Estimated by a model fitted to DFT

compound & space group & system & theory & remark & result \\
\hline
B4 ZnO & - & nearest-neighbour pair of substitutional In on the Zn site and the Cl-on-O substitution & surrogate HSE06 & - & fixed-charge binding energy for Cl_O(+1) + In_Zn(+1) → Cl_O–In_Zn(+2) -0.79 eV \\
β-Si3N4 & P63/m & In_Si-O_i pair & ML-predicted HSE06 & shallow levels aren't counted & thermodynamic +1/0 level above the valence band 0.15 eV \\
silicon & - & B on Si's site next to W on Si's site & surrogate HSE06 & - & pair binding energy for a Fermi level at mid-gap 0.89 eV \\
rutile TiO2 & - & nearest-neighbor pair of an extra, interstitial Mn atom and Ni substituting for Ti & ML-HSE06 & - & pair binding energy at total charge 0 0.69 eV \\